Rough figures, taken from calculations and perturbed at random.

The table lists the approximate HSE complex binding energy (Fermi level at the conduction band minimum, positive = bound) for Be on Ga's site next to Ti on Ga's site in beta-Ga2O3 (C2/m) as about -0.17 eV.
Within approximate HSE, the (+/0) thermodynamic transition level below the conduction band edge for Mg_{Ga}–Ca_{Ga} in beta-Ga2O3 (C2/m) (remark: the host may rearrange around Ca_Ga–Mg_Ga(+1)) comes to 3.0 eV.
We consider vacancy-mediated vanadium diffusion on the Rh sublattice in Rh (Fm-3m, fcc), for which the approximate r²SCAN Arrhenius activation energy for diffusion is about 3.9 eV.
At the approximate r²SCAN level, the maximum saddle-point energy of jumps in which the solute moves for S migration by the vacancy mechanism in MgO (Fm-3m, rock-salt, on O's site, paired with a vacancy of O, charge +2) is 2.29 eV.
The approximate HSE result for the migration energy barrier along the [0 1 0] direction of Cu_{i} diffusion in Al2O3 (C2/m, θ-phase, q=+1) is about 0.06 eV.
In approximate HSE06 + SOC, the conduction band offset Ec(second layer) − Ec(first layer) associated with the junction between MgS and Zn0.625Cd0.375S0.625Se0.375, strained to GaAs (001) is -1.07 eV.
System: sample 4 of the Si0.5Ge0.5/amorphous Ni0.50(Si,Ge)0.50 junction with Si replaced by In at site 4 of plane 2 (neighbour shell of 1 Ni, 2 Ge and 2 Si); functional: approximate r2SCAN (VASP, relaxed, spin orbit: False); electron Schottky barrier shift ΔφBn: about 0.10 eV.
Note on La_{i} diffusion in Al2O3 (C2/m, θ-phase, q=+3): upper-bound estimate of the three-dimensional migration energy barrier with approximate r²SCAN is 3.62 eV.
